Rough figures, taken from calculations and perturbed at random

w-AlN, Si substituting for Al beside substitutional Ca on the Al sublattice | approximate HSE06 | binding energy of the 0 complex 0.82 eV
bixbyite Y2O3, vacant O site as a nearest neighbour of the Ge_Y substitutional defect | approximate HSE06 | complex binding energy for total charge +3 0.87 eV
α-quartz SiO2, Ge substituting for Si adjacent to the Al-on-Si substitution | approximate HSE06 | binding energy for all-neutral constituents -0.05 eV
4H-SiC, Ge on Si's site next to Ti on Si's site | approximate HSE06 | binding energy (Fermi level at the valence band's top) -0.08 eV
silicon, nearest-neighbor pair of substitutional boron on the silicon sublattice and an aluminum atom occupying a silicon site | approximate HSE06 (remark: Al_Si–B_Si(0) may not be converged) | binding energy of the neutral pair 0.12 eV
cassiterite (SnO2), complex of a vacant O site and a H_i interstitial | approximate HSE06 (remark: the atom fills the vacancy) | binding energy (positive if they attract) (Fermi level at the conduction band's bottom) 0.56 eV
monoclinic ZrO2, first-neighbour pair formed by Al substituting for Zr and Al substituting for Zr | approximate HSE06 | binding energy for Al_Zr(-1) + Al_Zr(-1) → Al_Zr–Al_Zr(-2) -0.05 eV
anatase TiO2, Al-on-Ti substitution immediately neighbouring an interstitial H atom | approximate HSE06 | neutral binding energy 3.13 eV